In place of calculations or measurements, all entries below give a machine-learned model's estimate of what the named method would yield. Some random noise has been added.

Result for Au (111)/α-MoB-structured WB (112) with a sheet density of 7.8e14 S atoms per cm² between film and substrate (remark: not checked against measurements), ML-DFT (r2SCAN) level, relaxed separation work (lower of the values for leaving the impurity on the film or on the substrate): 0.1 J m⁻².
Evaluating the relaxed work of separation (cost per unit area of detaching the film, with the impurity on the more favourable face) for the interface between Pt (111) and B-terminated aluminium diboride-structured TiB2 (0001) containing an amount of N equivalent to 0.44 ML (remark: this method has passed no lab check, and failed one on pairs that react) with ML-r²SCAN+rVV10 gives 2.8 J m⁻².
Question: For Nb (110) bonded to ZrO2 (101) (tetragonal zirconia type) with 0.44 ML of N in between (remark: not checked against measurements), what is the work of separation after relaxation in ML-DFT (r2SCAN)? Answer: 1.8 J m⁻².
According to ML-r²SCAN+rVV10, the relaxed separation work (lower of the values for leaving the impurity on the film or on the substrate) for zircon-structured ZrSiO4 (100) covered first with 4.2e14 atoms/cm² of F and then with Ir (001) (remark: this method failed a lab check: a work of adhesion's change between two substrates) equals 1.51 J m⁻².
Estimated relaxed work of separation (cost per unit area of detaching the film, with the impurity on the more favourable face) for an interface holding 8.4 atoms of Cl per square nanometre between Ga (010) and rutile-structured MgF2 (110) (remark: not checked against measurements) (ML-DFT (r2SCAN)): about 0.0 J m⁻².
For Pt (111) in contact with rock salt-structured MgO (110) across an interface containing Mn at 4.6 atoms per nm² (remark: not checked against measurements), ML-DFT (r2SCAN) gives the relaxed film-substrate work of separation as about 2.3 J m⁻².
ML-r²SCAN+rVV10 | Mo (110)/V-terminated A15-structured V3Si (001) with C at 0.42 monolayer coverage between film and substrate (remark: this method has passed no lab check, and failed one on pairs that react) | relaxed film-substrate work of separation | 4.4 J m⁻²
Estimated relaxed work of adhesion for Mo (110) on BaO-terminated cubic perovskite-structured BaTiO3 (001) with 9.5 atoms of H per square nanometre where the two meet (remark: this method failed a lab check: a work of adhesion's change between two substrates) (ML-r²SCAN+rVV10): about 0.75 J m⁻².
The ML-DFT (r2SCAN) functional places the film-substrate work of separation (including relaxation, with the impurity remaining on the surface where it is more stable) for Ag (001) on rock salt-structured TiC (001) with C impurities at 1.1e15 cm⁻² where the two meet (remark: not checked against measurements) at 1.5 J m⁻².
